Rough figures, taken from calculations and perturbed at random.

In the case of the GaAs/Ge(110) heterojunction with Te replacing an interfacial Ge atom (areal density 1.46 × 10¹⁴ cm⁻²), the segregation energy (from the interior of Ge) from approximate HSE06 hybrid DFT is -0.29 eV.
Using approximate r2SCAN meta-GGA, we find that the segregation energy (from the interior of In0.5Ga0.5P) for the S-for-As or S-for-P substitution at the heterointerface of In0.5Ga0.5P on (001)-oriented GaAs (areal density 0.78 × 10¹⁴ cm⁻²) is -0.01 eV.
For the Ge/Si(110) heterojunction with In on an interfacial Ge or Si site (areal density 1.59 × 10¹⁴ cm⁻²), the segregation energy (from the interior of Ge) at the approximate r2SCAN meta-GGA level of theory is about 0.03 eV.
The approximate r2SCAN meta-GGA prediction for the segregation energy (from the interior of In0.5Ga0.5As) of Sn in place of Al, Ga or In at the interface of In0.5Al0.5As on In0.5Ga0.5As(001) (1.44×10¹⁴ per cm²) is about 0.04 eV.
Applied to O in an interfacial interstitial site of the Ge-on-Si0.25Ge0.75(001) heterostructure (areal density 1.59 × 10¹⁴ cm⁻²) (remark: the alloy is an ordered stand-in), approximate HSE06 hybrid DFT gives the segregation energy (from the interior of Si0.25Ge0.75) as -0.09 eV.
Method: approximate r2SCAN meta-GGA; property: segregation energy (from the interior of GaAs); structure: the Be-for-Al or Be-for-Ga substitution at the heterointerface of Al0.5Ga0.5As on (001)-oriented GaAs (areal density 0.78 × 10¹⁴ cm⁻²); value: 0.0 eV.
The value we adopt for the approximate HSE06 hybrid DFT segregation energy (from the interior of Si) of substitutional B on Ge or Si sites at the Si0.5Ge0.5/Si(111) interface (areal density 1.95 × 10¹⁴ cm⁻²) (remark: the alloy is an ordered stand-in) is about -0.2 eV.
What does approximate HSE06 hybrid DFT give for the segregation energy (from the interior of Si0.5Ge0.5) of substitutional Zn on Ge or Si sites at the Si0.5Ge0.5/Si(111) interface (areal density 1.95 × 10¹⁴ cm⁻²) (remark: the alloy is an ordered stand-in)? about 0.13 eV.
If you need the segregation energy (from the interior of Si0.5Ge0.5) for substitutional Bi on Ge or Si sites at the Si0.5Ge0.5/Ge(001) interface (areal density 0.78 × 10¹⁴ cm⁻²) (remark: the alloy is an ordered stand-in), approximate r2SCAN meta-GGA gives -0.02 eV.
